A fitted model's guesses for materials that may not exist (not simulated directly).

[ML-r²SCAN] thio-LISICON Li₄GeS₄: hole effective mass along c = 1.91 m_0
[ML-r2SCAN+rVV10] CsZrTlI₂Br₄ [C2/m, #12]: hole effective mass along c = 0.92 m_0